Wherever a method is named below, the value is a machine-learned estimate of what it would give, not a calculation or measurement. Some random noise has been added.

We report the ML-predicted HSE06 trapping energy (energy released when the neutral cluster binds one more neutral interstitial) for elemental silicon-I containing interstitial iron attached to a vacancy whose nearest neighbours include four In as 2.1 eV.
For a system consisting of a Mn interstitial defect adjacent to a Si vacancy in zincblende SiGe (atomically ordered alloy), the ML-predicted HSE06 E_bind (neutral defects, isolated defects minus complex) is about 3.0 eV.
ML-predicted HSE06 predicts the binding energy (neutral defects, positive if bound) for a pair made of interstitial F and Be on the Ge site in zinc-blende SiGe (No. 216, ordered alloy) to be 1.7 eV.
ML-predicted HSE06 predicts the total binding energy for a vacancy whose nearest neighbours include three P and one Ga in diamond-cubic Ge (Fd-3m) (remark: all defects neutral) to be 4.95 eV.
ML-predicted HSE06 predicts the binding energy (positive if they attract) (between neutral defects) for the germanium–molybdenum complex (Ge_Si–Mo_i) in diamond cubic Si to be 0.1 eV.
The ML-predicted HSE06 result for the Eb (positive = bound) for neutral pair from neutral constituents of Cr on Si's site next to interstitial F in diamond cubic Si (Fd-3m) is 0.9 eV.
Within the ML-predicted HSE06 approximation, the E$_b$ (neutral defects, isolated defects minus complex) for the V$_{\mathrm{Ge}}$–Zn$_{\mathrm{Ge}}$ complex in Ge (germanium) takes the value 1.0 eV.
The ML-predicted HSE06 result for the binding energy (positive if they attract) (between neutral defects) of Cu on Ge's site next to W on Ge's site in diamond-cubic Ge (Fd-3m) is 0.73 eV.
At the ML-predicted HSE06 level, the complex binding energy (neutral defects, > 0 is attractive) for a pair made of a chromium interstitial defect and a niobium interstitial defect in zinc-blende SiGe (F-43m, #216, modeled as an ordered alloy) is 0.6 eV.
In this work, the E_bind for neutral defects (> 0 is attractive) for the In-B pair (In_Si–B_i) in Si (elemental silicon) at the ML-predicted HSE06 level is about 1.8 eV.
For the stepwise interstitial binding energy of a vacant site bordered by two Bi in substitutional positions in diamond-cubic germanium (Fd3̄m) with the O_i defect attached (remark: all defects neutral), ML-predicted HSE06 yields about 1.76 eV.
With exchange and correlation described by ML-predicted HSE06, the association energy (energy released on pairing) for neutral pair from neutral constituents for a Sc_i-Au_i pair in zincblende SiGe (ordered alloy phase) is 1.76 eV.
Note on interstitial tantalum added to a vacancy with four Mg on neighbouring lattice sites in diamond-cubic germanium: attachment energy (one extra neutral interstitial joining a neutral cluster, positive if bound) with ML-predicted HSE06 is 2.7 eV.
For the overall cluster binding energy (all species neutral, positive when more stable than the fully separated parts) of a vacancy whose nearest neighbours include three In and one Bi in diamond-cubic Ge (Fd-3m), ML-predicted HSE06 yields 4.4 eV.
For the binding energy of the complex (neutral pair from neutral constituents, > 0 is attractive) of the La_Ge-Sc_Ge associate in zinc-blende SiGe (#216, an ordered alloy), ML-predicted HSE06 yields about 1.5 eV.
